Estimates, from a fitted model

For each compound: ML-estimated atomic volume Ω [Å³]; ML-estimated total thermal conductivity [W/(m K)]
Cs2ScGe4GaO12 15.45, 2.0
C7N5Cl6OBi 20.0, 1.5
SrMgPd 25.0, 36
CuS2Cl6 25.5, 1.3
As0.9P0.1 22.2, 3.7
Rb6Be3C13O25 13.85, 1.9
Pr3Fe5S12 20.2, 2.2
P2TeS2 (space group C2/m) 25.1, 2.2
MnPPd (space group P-62m) 14.45, 6.3
Ce3FeO 22.4, 2.5
Na2YbTiP3O12 12.42, 2.3
C4H10Cl3NZr (space group P-1) 12.17, 1.7
Dy0.02Tb0.98H2SeO5F 11.79, 1.5
Ba0.29Sr0.71SnO3 (space group Pnma) 13.34, 3.1
S4Zn5 19.31, 3.7
LaCo3As3 16.60, 9
NaTbAs2H2SiO7 12.51, 1.5
Na2H9C6S4BrO2 13.67, 1.3
Er2Si4SO14 12.97, 3.2
Ti2Pd2Cd 16.40, 25
GdSb2ClO4 16.11, 2.2
TbAl4Au 18.76, 27
MgCrP 15.40, 4.8
H2C6S3O3 13.87, 3.0
KAu13 18.33, 90
Sb3N 24.0, 4.0
BH9AsBr3N6 12.94, 1.2
CoCrS6Si (space group P2_12_12) 17.57, 3.8
KCaAsH2O5 13.00, 1.6
InTmO3 13.67, 10
BeTeC3H10N2 10.66, 2.3
HfV2H4O9 (space group P2_1/c) 11.49, 2.2